{"formula": "CdSnF₆", "sg": "R-3", "case": "H interstitial, optimal growth conditions for forming the defect", "xc": "ML-r2SCAN with HSE06 band edges", "remark": "further charges may be stable", "formation energy with Fermi level in mid gap [eV]": -0.41}
{"formula": "Th₇InNi₂Ge₈", "sg": "Pnma", "xc": "ML-DFT-r2SCAN", "phonon-limited resistivity at 300 K [μΩ cm]": 118}
{"formula": "Be₃WN₄", "sg": "Pmn2₁", "case": "W monovacancy", "xc": "ML-DFT-HSE06", "remark": "further charges may be stable", "transition level above valence band (0/-1) [eV]": 3.01}
{"formula": "Nb3Se4 on Si(110), with segregated Se", "xc": "ML-r2SCAN with HSE06 band edges", "remark": "this method failed a lab check", "electron barrier [eV]": 0.27}